ML-r2SCAN+rVV10 gives amorphous Al61La39 oxynitride with 41% N (remark: a learned potential made the glass) a density of 4.7 g/cm³.

ML-r2SCAN+rVV10 gives glassy Zr-Si-O-N (cation ratio Zr:Si = 82:18, N/(N+O) = 0.5) (remark: a learned potential made the glass) a density of 5.2 g/cm³.

ML-r2SCAN+rVV10 predicts that glassy Ge–Se–S (50 at.% Ge, 38 at.% Se and 12 at.% S) (remark: a learned potential made the glass) has a density of 4.5 g/cm³.

ML-r2SCAN+rVV10 predicts that glassy Si0.53Y0.27Al0.2Ox (remark: a learned potential made the glass) has a density of 3.3 g/cm³.